Output of a DFT surrogate.

ML-r2SCAN with spin–orbit coupling run on AlRhF6 (space group R-3) finished: VB spin splitting = 0.0 meV
ML-r2SCAN+rVV10 and r2SCAN run on Pr2HgSe4 (space group I-4m2) finished: conduction-band polaron binding energy = 16 meV
ML-r2SCAN run on LiKS (space group P4/nmm) finished: C11 = 63 GPa
ML-r2SCAN run on In2Hf3Pr3N5 (space group P-62m) finished: absorptive part ε2 of the complex permittivity for 633 nm light = 12